Gadolinium at the lanthanum position in La4O7Se3Si2 (I4_1/amd) (at the chemical potential limit most favorable to the defect) was studied in ML-r²SCAN with HSE06 band edges (remark: further charges may be stable), where its formation energy with the Fermi level at midgap equals -0.09 eV.

Within ML-r²SCAN with HSE06 band edges, manganese at the zinc position in N2SiZn (Pna2_1) (at the chemical potential limit most favorable to the defect) (remark: further charges may be stable) is found to have a formation energy with the Fermi level at midgap of 0.43 eV.

Y vacancy in Y3FeO6 (Cmc21) (in the growth that favours it most) was studied in ML-r²SCAN with HSE06 band edges (remark: further charges may be stable), where its formation energy with the Fermi level at midgap equals 2.78 eV.

An arsenic antisite on the indium site in As3In5S3 (Pmm2) (at the chemical potential limit most favorable to the defect) was studied in ML-r²SCAN with HSE06 band edges (remark: further charges may be stable), where its formation energy with the Fermi level at midgap equals 1.14 eV.

Dysprosium at the strontium position in HfS3Sr (Pnma) was studied in an ML model of the study of a defect (r²SCAN, against HSE06's band edges) (remark: further charges may be stable), where its defect formation energy (DFE) with E_F at the center of the band gap, under defect-favoring growth conditions equals -0.57 eV.

Within an ML model of the study of a defect (r²SCAN, against HSE06's band edges), zinc at the aluminum position in Al2InP3 (Cc) (remark: further charges may be stable) is found to have a defect formation energy (DFE) with E_F at the center of the band gap, under defect-favoring growth conditions of 0.25 eV.

Within an ML model of the study of a defect (r²SCAN, against HSE06's band edges, with one trapped carrier's self-interaction removed), sodium at an interstitial site in Mg3O6Y2 (I4/mmm) (remark: further charges may be stable) is found to have a defect formation energy (DFE) with E_F at the center of the band gap, under defect-favoring growth conditions of 0.04 eV.

Within ML-r²SCAN with HSE06 band edges, La vacancy in La3GaO6 (R-3) (in the growth that favours it most) (remark: further charges may be stable) is found to have a formation energy with the Fermi level at midgap of 0.92 eV.

Hydrogen at an interstitial site in Ag2Se4SiSr (I222) was studied in an ML model of the study of a defect (r²SCAN+rVV10, against HSE06's band edges) (remark: further charges may be stable), where its defect formation energy (DFE) with E_F at the center of the band gap, under defect-favoring growth conditions equals 0.98 eV.

Si on V's site in Ta9VO25 (I-4) (in the growth that favours it most) was studied in ML-r²SCAN with HSE06 band edges (remark: further charges may be stable), where its formation energy with the Fermi level at midgap equals 0.05 eV.

Within ML-r²SCAN with HSE06 band edges, a lanthanum vacancy defect in As3LaZn3 (Ama2) (at the chemical potential limit most favorable to the defect) (remark: further charges may be stable) is found to have a formation energy with the Fermi level at midgap of 1.28 eV.

Copper at an interstitial site in AlInP2 (P-4m2) was studied in an ML model of the study of a defect (r²SCAN, against HSE06's band edges) (remark: further charges may be stable), where its defect formation energy (DFE) with E_F at the center of the band gap, under defect-favoring growth conditions equals 1.37 eV.

Within ML-r²SCAN with HSE06 band edges, iron at the tin position in As4SiSnZn2 (I-4) (at the chemical potential limit most favorable to the defect) (remark: further charges may be stable) is found to have a formation energy with the Fermi level at midgap of 0.96 eV.

Within ML-r²SCAN with HSE06 band edges, Nb on Se's site in Tl3NbSe4 (I-43m) (in the growth that favours it most) (remark: further charges may be stable) is found to have a formation energy with the Fermi level at midgap of 4.15 eV.

Within an ML model of the study of a defect (r²SCAN, against HSE06's band edges, with one trapped carrier's self-interaction removed), lithium at an interstitial site in O8SiSn3 (I-42m) (remark: further charges may be stable) is found to have a defect formation energy (DFE) with E_F at the center of the band gap, under defect-favoring growth conditions of -0.34 eV.

Hydrogen at an interstitial site in Ga2InP3 (Cc) was studied in an ML model of the study of a defect (r²SCAN, against HSE06's band edges) (remark: further charges may be stable), where its defect formation energy (DFE) with E_F at the center of the band gap, under defect-favoring growth conditions equals 2.06 eV.